Estimated by a model fitted to DFT

Task: estimate the ML-HSE06 result for Ti at the Hf position next to a vanadium interstitial in monoclinic HfO2 (P2_1/c, No. 14) (remark: shallow levels aren't counted).
Answer: double donor level (+1/+2) above E_v 2.95 eV